Estimates, from a fitted model

Columns: ML-estimated formation enthalpy per atom [eV/atom]; ML-estimated mean atomic volume [Å³/atom]; ML-estimated highest phonon frequency [cm⁻¹]; ML-estimated melting temperature [K]; ML-estimated rigidity [GPa]
Ti4N5 -1.61, 9.61, 702, 2300, 160
CuMgMn2 -0.02, 15.05, 294, 1200, 45
MoNa3BrO4 -2.09, 17.52, 892, 1000, 17
Rb4ReNO4 -1.54, 21.6, 1252, 960, 12
Sc2Se3 -1.91, 23.9, 284, 1800, 34
PdMn2Rb2Cl10 -1.45, 26.5, 380, 630, 7.3
ClN 0.16, 24.1, 1165, 170, 3.4
Li2NaYCl6 -2.32, 22.9, 315, 790, 12